In2O(PO4) (P-1), O vacancy, in the growth that favours it most
functional: ML-r2SCAN with HSE06 band edges
remark: further charges may be stable
formation energy with Fermi level in mid gap: 0.6 eV

TlIn<sub>3</sub>Ag<sub>4</sub>Se<sub>6</sub>S<sub>2</sub> (P4<sub>3</sub>2<sub>1</sub>2, No. 96), vacant Se site (Va<sub>Se</sub>), at the chemical potential limit most favorable to the defect
functional: ML-r2SCAN+rVV10 with HSE06 band edges
remark: further charges may be stable
formation energy with Fermi level in mid gap: 1.1 eV

MgGa<sub>2</sub>SiN<sub>4</sub> (I-42m, No. 121), Mg on the Ga site (Mg<sub>Ga</sub>), at the chemical potential limit most favorable to the defect
functional: ML-r2SCAN with HSE06 band edges
remark: further charges may be stable
formation energy with Fermi level in mid gap: 0.7 eV

KMgV<sub>3</sub>O<sub>9</sub> (P-6c2, No. 188), interstitial Mg (Mg<sub>i</sub>), at the chemical potential limit most favorable to the defect
functional: ML-r2SCAN with HSE06 band edges
remark: further charges may be stable
formation energy with Fermi level in mid gap: 0.3 eV

GaAl<sub>3</sub>N<sub>4</sub> (Pmn2<sub>1</sub>, No. 31), Ta substitutional on Al (Ta<sub>Al</sub>), at the chemical potential limit most favorable to the defect
functional: ML-r2SCAN with HSE06 band edges
remark: further charges may be stable
formation energy with Fermi level in mid gap: 2.7 eV

BaHgTe<sub>2</sub> (I-42d, No. 122), interstitial Ba (Ba<sub>i</sub>), at the chemical potential limit most favorable to the defect
functional: ML-r2SCAN+rVV10 with HSE06 band edges
remark: further charges may be stable
formation energy with Fermi level in mid gap: 2.2 eV

LiPtSbS<sub>2</sub> (Pca2<sub>1</sub>, No. 29), interstitial S (S<sub>i</sub>), at the chemical potential limit most favorable to the defect
functional: ML-r2SCAN with HSE06 band edges
remark: further charges may be stable
formation energy with Fermi level in mid gap: 1.9 eV

Ag<sub>2</sub>HgGeS<sub>4</sub> (Pmn2<sub>1</sub>, No. 31), vacant Hg site (Va<sub>Hg</sub>), at the chemical potential limit most favorable to the defect
functional: ML-r2SCAN with HSE06 band edges
remark: further charges may be stable
formation energy with Fermi level in mid gap: 1.1 eV